Machine-learning estimates, not calculations

{"formula": "trinickel diselenide (01-12) on zinc orthostannate (001) [spinel (100)]", "xc": "surrogate r2SCAN+rVV10", "remark": "this method failed a lab check: work of separation", "W_sep [J/m2]": 0.7}
{"formula": "indium(110) on trinickel boride (010)", "xc": "surrogate r2SCAN+rVV10", "W_sep [J/m2]": 3.16}
{"formula": "Pd5B2(100) on cobalt monogermanide (100)", "xc": "surrogate r2SCAN+rVV10", "W_sep [J/m2]": 3.05}
{"formula": "YPt2(111) on Nb6C5(021)", "xc": "surrogate r2SCAN+rVV10", "W_sep [J/m2]": 3.74}